Ba3GeCo2O9 in No. 194 by ML-r²SCAN (remark: without LO-TO splitting) -> highest-frequency Γ mode without LO–TO splitting 723 1/cm
Ba2SrTeO6 in No. 2 by ML-r2SCANh (remark: without LO-TO splitting) -> highest-frequency Γ mode without LO–TO splitting 739 1/cm
NaGdBr4 in No. 2 by ML-r2SCAN+rVV10 (remark: without LO-TO splitting) -> highest-frequency Γ mode without LO–TO splitting 195 1/cm
Na5Mg11Ag6Sb11 in No. 2 by ML-r²SCAN (remark: without LO-TO splitting) -> highest-frequency Γ mode without LO–TO splitting 272 1/cm
Mg2CdO2(SO4) in No. 2 by ML-r²SCAN (remark: without LO-TO splitting) -> highest-frequency Γ mode without LO–TO splitting 1155 1/cm
LaAl2(PO4)3 in No. 5 by ML-r²SCAN (remark: without LO-TO splitting) -> highest-frequency Γ mode without LO–TO splitting 1219 1/cm
Ba2MoO5 in No. 19 by ML-PBEsol+U (remark: without LO-TO splitting) -> highest-frequency Γ mode without LO–TO splitting 825 1/cm
NiAl2S4 in No. 74 by ML-r2SCAN+rVV10 (remark: without LO-TO splitting) -> highest-frequency Γ mode without LO–TO splitting 484 1/cm
La2Ti4O11 in No. 167 by ML-r²SCAN (remark: without LO-TO splitting) -> highest-frequency Γ mode without LO–TO splitting 785 1/cm
Ru2PtO3F6 in No. 60 by ML-r²SCAN (remark: without LO-TO splitting) -> highest-frequency Γ mode without LO–TO splitting 792 1/cm
CuRh2O3(OH) in No. 11 by ML-r2SCAN0 (remark: without LO-TO splitting) -> highest-frequency Γ mode without LO–TO splitting 2247 1/cm
BaSr2IF5 in No. 129 by ML-r²SCAN (remark: without LO-TO splitting) -> highest-frequency Γ mode without LO–TO splitting 379 1/cm